Output of a DFT surrogate for real and hypothetical materials (not first-principles results)

arsenic(01-12)/single-layer zirconium trisulfide by ML-r²SCAN+rVV10 → work per unit area to rigidly separate the interface 0.35 J/m2
iridium ditelluride/single-layer hafnium diselenide by ML-r²SCAN+rVV10 → work per unit area to rigidly separate the interface 0.28 J/m2
monolayer SnSe2 on TaS2 by ML-r²SCAN+rVV10 → work per unit area to rigidly separate the interface 0.25 J/m2
molybdenum(111)/single-layer hafnium diselenide by ML-r²SCAN+rVV10 → work per unit area to rigidly separate the interface 1.67 J/m2
titanium carbide (100)/single-layer gallium selenide by ML-r²SCAN+rVV10 → work per unit area to rigidly separate the interface 0.40 J/m2
monolayer GaSe on Y(0001) by ML-r²SCAN+rVV10 → work per unit area to rigidly separate the interface 4.73 J/m2
molybdenum(110)/single-layer platinum disulfide by ML-r²SCAN+rVV10 → work per unit area to rigidly separate the interface 2.34 J/m2
silver(111)/single-layer gallium telluride by ML-r²SCAN+rVV10 → work per unit area to rigidly separate the interface 0.62 J/m2
zirconium silicon sulfide/single-layer tin disulfide by ML-r²SCAN+rVV10 → work per unit area to rigidly separate the interface 0.24 J/m2
bismuth(0001)/single-layer α-In2Se3 (octahedral indium down) by ML-r²SCAN+rVV10 → work per unit area to rigidly separate the interface 0.35 J/m2
iridium oxide (110)/single-layer phosphorene by ML-r²SCAN+rVV10 → work per unit area to rigidly separate the interface 2.65 J/m2
Ta2Se/single-layer hafnium disulfide by ML-r²SCAN+rVV10 → work per unit area to rigidly separate the interface 0.38 J/m2
gold(100)/single-layer palladium disulfide by ML-r²SCAN+rVV10 → work per unit area to rigidly separate the interface 0.79 J/m2
monolayer SnO on Ti3C2Cl2 by ML-r²SCAN+rVV10 → work per unit area to rigidly separate the interface 0.19 J/m2
monolayer InSe on Ti2CCl2 by ML-r²SCAN+rVV10 → work per unit area to rigidly separate the interface 0.22 J/m2
cobalt(0001)/single-layer palladium diselenide by ML-r²SCAN+rVV10 → work per unit area to rigidly separate the interface 2.96 J/m2
graphite/single-layer tungsten disulfide by ML-r²SCAN+rVV10 → work per unit area to rigidly separate the interface 0.34 J/m2
titanium diselenide/single-layer indium monoselenide by ML-r²SCAN+rVV10 → work per unit area to rigidly separate the interface 0.24 J/m2
nickel(111)/single-layer antimonene by ML-r²SCAN+rVV10 → work per unit area to rigidly separate the interface 1.63 J/m2
silver(100)/single-layer α-In2Se3 (octahedral indium down) by ML-r²SCAN+rVV10 → work per unit area to rigidly separate the interface 0.91 J/m2
tungsten disilicide (110)/single-layer molybdenum diselenide by ML-r²SCAN+rVV10 → work per unit area to rigidly separate the interface 0.84 J/m2
zirconium silicon selenide/single-layer WSi2N4 by ML-r²SCAN+rVV10 → work per unit area to rigidly separate the interface 0.31 J/m2
zirconium silicon sulfide/single-layer indium monoselenide by ML-r²SCAN+rVV10 → work per unit area to rigidly separate the interface 0.30 J/m2
monolayer PbI2 on Sb(0001) by ML-r²SCAN+rVV10 → work per unit area to rigidly separate the interface 0.19 J/m2